Properties predicted by machine learning for known or invented materials.

In2MoP2O11 (P-43m, No. 215) / ML-DFT-r2SCAN / mean sound speed 3.4 km/s
W4AlC3 (tungsten aluminum carbide) (P63/mmc, No. 194) / ML-DFT-r2SCAN / mean sound speed 3.8 km/s
Ca5SrN6 (calcium strontium nitride) (Immm, No. 71) / ML-DFT-r2SCAN / mean sound speed 4.3 km/s
intermetallic Ir3Au2 (I4/mmm, No. 139) / ML-DFT-r2SCAN / mean sound speed 2.2 km/s
Sc2Ti2Zn2Ni4Pb (P4/mmm, No. 123) / ML-DFT-r2SCAN / mean sound speed 2.8 km/s
TbMg14Ga3P (terbium magnesium gallium phosphide) (P-3m1, No. 164) / ML-DFT-r2SCAN / mean sound speed 3.1 km/s
RhBi2Si3 (rhodium bismuth silicide) (Pmmm, No. 47) / ML-DFT-r2SCAN / mean sound speed 2.1 km/s
Cr3Zn3B4 (chromium zinc boride) (Amm2, No. 38) / ML-DFT-r2SCAN / mean sound speed 4.7 km/s